Estimated by a model fitted to DFT

We ran ML-r²SCAN+rVV10 on the tetragonal Ir3Si(001)/cubic RhSi(100) interface and found that its work of separation per unit area is 4.18 J m⁻².